{"formula": "Ag2 Cd1 Cr3 S7 Sn1", "sg": "P422", "xc": "ML-r2SCAN", "remark": "without LO-TO splitting", "highest phonon wavenumber at q = 0 (without LO–TO splitting) [cm-1]": 347}
{"formula": "glassy AlSiOxNy (Al:Si = 64:36, O:N = 85:15)", "xc": "ML-r2SCAN", "remark": "a learned potential made the glass", "ΔE_form [eV/atom]": -2.72}